Surrogate-model predictions

formula	space group	system	theory	remark	result
baddeleyite-type HfO₂	-	W_Hf-Ti_Hf associate	ML-HSE06	shallow levels aren't counted	(2+/+) thermodynamic transition level above the valence band edge 2.9 eV
α-quartz SiO₂	P3₂21	Beᵢ-V_Si associate	ML-estimated HSE06	-	binding energy (Fermi energy at the valence band edge, energy released on pairing) 1.32 eV